Estimates from a network trained on simulations for possibly hypothetical materials:

a-Si–Sb–Se (10 at.% Si, 60 at.% Sb and 30 at.% Se) by ML-r²SCAN with HSE06's shift (remark: a learned potential made the glass; this method failed a lab check) => predicted Tauc gap 0.44 eV
a-Ge0.33As0.37Te0.04Se0.26 by ML-r²SCAN with HSE06's shift (remark: a learned potential made the glass; this method failed a lab check) => predicted Tauc gap 0.76 eV